Estimates from a network trained on simulations for known or invented materials (not calculations)

WMo3Li8Se4S12 (Pmn2_1, #31) | ML-r²SCAN and r²SCAN+rVV10 | static dielectric constant: 6.3
SrGaF5 (P212121) | ML-r2SCAN | static dielectric constant: 8
Sn2SiSe4 (Pnma, #62) | ML-r2SCAN | static dielectric constant: 28
Ra3GeO5 (P4/ncc, #130) | ML-r²SCAN0 | static dielectric constant: 18
TiZrSn2O6 (C222_1, #20) | ML-r2SCAN | static dielectric constant: 66
CdZnS2 (I-42d, #122) | ML-r2SCAN | static dielectric constant: 9
Nb8SnSr3O24 (C2, #5) | ML-r2SCAN | static dielectric constant: 54
YSi3N5 (P2_12_12_1, #19) | ML-r2SCAN | static dielectric constant: 14